Estimated by a model fitted to DFT

Task: estimate the ML-predicted r2SCAN+rVV10 result for the rhombohedral Bi(0001)/trigonal Sm2O2S(01-11) interface (remark: this method failed a lab check: work of separation).
Answer: work of separation 0.3 J/m²

Q: What does ML-predicted r2SCAN+rVV10 give for the rhombohedral Bi2Se3(0001)/delafossite CuCrO2(1-102) interface?
A: The work of separation is 0.5 J/m².

Q: What does ML-predicted r2SCAN+rVV10 give for C2 Ni5Ge3(110) on Pnnm Pd2B(101)?
A: The work of separation is 2.9 J/m².

Task: estimate the ML-predicted r2SCAN+rVV10 result for the rhombohedral MgB9N(0001)/trigonal SrMg2N2(0001) interface.
Answer: work of separation 1 J/m²

Q: What does ML-predicted r2SCAN+rVV10 give for P-3m1 Ta2C(01-11) on P63/mmc LiO(11-20) (remark: this method failed a lab check: work of separation)?
A: The work of separation is 4.1 J/m².

Task: estimate the ML-predicted r2SCAN+rVV10 result for the cubic GeTe(111)/rhombohedral Bi2GeTe4(0001) interface.
Answer: work of separation 0.4 J/m²

Q: What does ML-predicted r2SCAN+rVV10 give for the hexagonal Ti(0001)/fcc Al(100) interface?
A: The work of separation is 3.8 J/m².

Task: estimate the ML-predicted r2SCAN+rVV10 result for the hcp Os(0001)/rhombohedral Bi(01-12) interface.
Answer: work of separation 2.7 J/m²

Q: What does ML-predicted r2SCAN+rVV10 give for P-3m1 Sb2Te(0001) on R-3 BiI3(0001) (remark: this method failed a lab check: work of separation)?
A: The work of separation is 0.3 J/m².

Q: What does ML-predicted r2SCAN+rVV10 give for Nb(110) in contact with HfSiO4(100) (zircon structure) (remark: this method failed a lab check: a work of adhesion's change between two substrates)?
A: The work of separation is 1.5 J/m².

Q: What does ML-predicted r2SCAN+rVV10 give for the hexagonal Ti2GaC(0001)/monoclinic La2Si2O7(011) interface (remark: this method failed a lab check: work of separation)?
A: The work of separation is 1.8 J/m².

Task: estimate the ML-predicted r2SCAN+rVV10 result for P42/mnm ZnF2(110) on F-43m ThNiSn(110).
Answer: work of separation 1.5 J/m²

Q: What does ML-predicted r2SCAN+rVV10 give for I41/amd Sn(110) on P4/nmm BaHfN2(001) (remark: this method failed a lab check: work of separation)?
A: The work of separation is 1 J/m².

Task: estimate the ML-predicted r2SCAN+rVV10 result for the cubic ScPt3(111)/fcc Al(110) interface.
Answer: work of separation 3.5 J/m²

Task: estimate the ML-predicted r2SCAN+rVV10 result for Fm-3m ScS(100) on Pm-3m RuAl(110).
Answer: work of separation 2.4 J/m²

Q: What does ML-predicted r2SCAN+rVV10 give for Pnma SrNbO3(010) on Im-3m W(110)?
A: The work of separation is 2.9 J/m².